Values estimated by a neural network for possibly hypothetical materials (not simulated directly).

Crystal, Symmetry, Theory, Imaginary part of the interband dielectric function at 0.75 eV
Au3Sb11, "Immm, no. 71", ML-DFT (r2SCAN), 90
IrHfTe, "Cmcm, no. 63", ML-r2SCAN+rVV10, 7.7
AgAu3Ga2, "C2/c, no. 15", ML-DFT (r2SCAN), 76
MnCr7Fe3Rh, "Amm2, no. 38", ML-DFT (r2SCAN), 48.8
Ba2Pd4SnBi3, "P-4m2, no. 115", ML-r2SCAN+rVV10, 36.8
MgCu2Ga, "Fm-3m, no. 225", ML-DFT (r2SCAN), 8.9
BaAu6Sb4, "P-6, no. 174", ML-DFT (r2SCAN), 54
TmHfGe, "Cm, no. 8", ML-DFT (r2SCAN), 31.2
Er3Ta7In7CuNi17, "P4/nmm, no. 129", ML-DFT (r2SCAN), 40.1
LaGaAl4, Immm, ML-DFT (r2SCAN), 77
Sr2Zn2Ag4Ir3Au, "I4mm, no. 107", ML-DFT (r2SCAN), 38.8
Li3Mg2Si2, "C2/m, no. 12", ML-DFT (r2SCAN), 4.73